Formula	Functional	Remark	Threshold voltage shift ΔVth [V]
amorphous SiO2/HfO2 with an oxide layer of 50% Bi and 50% Pa	ML-r²SCAN	a learned potential made the glass; this method failed a lab check; the HfO2 is largely crystalline	-0.41
amorphous SiO2/HfO2 with a mixed-oxide dipole layer (50% Pm, 50% Lu, 10.9×10¹⁴ cations/cm²)	ML-r²SCAN	a learned potential made the glass; this method failed a lab check; the HfO2 is largely crystalline	-0.40
amorphous SiO2/HfO2 gate stack with 75% B–25% Dy oxide dipole layer	ML-r²SCAN	a learned potential made the glass; this method failed a lab check; the HfO2 is largely crystalline	-0.23
amorphous SiO2/HfO2 gate stack with 50% Li–50% Ho oxide dipole layer	ML-r²SCAN	a learned potential made the glass; this method failed a lab check; the HfO2 is largely crystalline	-0.66
amorphous SiO2/HfO2 gate stack with 50% Pr–50% Zr oxide dipole layer	ML-r²SCAN	a learned potential made the glass; this method failed a lab check; the HfO2 is largely crystalline	-0.37
amorphous SiO2/HfO2 with an oxide layer of 50% Pm and 50% V	ML-r²SCAN	a learned potential made the glass; this method failed a lab check; the HfO2 is largely crystalline	-0.32
amorphous SiO2/HfO2 gate stack with 75% P–25% Ta oxide dipole layer	ML-r²SCAN	a learned potential made the glass; this method failed a lab check; the HfO2 is largely crystalline	-0.52
amorphous SiO2/HfO2 gate stack with 75% Pm–25% U oxide dipole layer	ML-r²SCAN	a learned potential made the glass; this method failed a lab check; the HfO2 is largely crystalline	-0.37